A fitted model's guesses for real and hypothetical materials (not calculations).

[ML-r2SCAN+rVV10] orthorhombic C12H20Si2 (C2221): G = 4.24 GPa
[ML-r2SCAN] triclinic Cs2TiSnW2O8(AsO4)2 (P-1): G = 21.3 GPa